1. In0.125Al0.875As0.5625Sb0.4375/Cd0.4375Mg0.5625S0.625Se0.375 heterostructure (substrate: InP(001)): ML-HSE06+SOC (remark: this method failed a lab check) hole barrier from the first layer into the second 1.79 eV
2. Cd3Pt on amorphous SiO2: ML-DFT (r2SCAN) (remark: a learned potential made the glass; this method failed a lab check) effective work function 3.78 eV